Predictions of a model fitted to DFT for known or invented materials (not calculations)

Cmcm dysprosium chloride (001)/I4/mmm bismuth oxyselenide (101) interface by ML-r2SCAN+rVV10 with HSE06 band edges (remark: 4f levels left out) => VBO (DyCl3 − Bi2O2Se) -3.73 eV
Fm-3m sodium fluoride (100)/Fm-3m strontium fluoride (111) stack by ML-r2SCAN+rVV10 (remark: this method failed a lab check) => work of separation 0.34 J/m2